Machine-learning estimates (not calculations):

Within ML-HSE06 + spin-orbit coupling, the GaAsSb (12.5% Sb)/AlAs heterojunction on AlAs0.875Sb0.125(001) (remark: this method failed a lab check) is found to have a conduction band offset of AlAs with respect to GaAs0.875Sb0.125 of 0.22 eV.
The (111) surface of KBaCeTaO6 (F-43m) was studied in ML-r2SCAN, where its specific surface energy equals 1.18 J/m2.
As6 Hf2 Sc1 Y3 (C2/m) was studied in ML-r2SCAN+rVV10, where its Drude plasma energy ħΩ_p equals 4.36 eV.
Within ML-r2SCAN, the Ge (111)–Pd2B interface is found to have an interface energy E_int of 0.19 J/m2.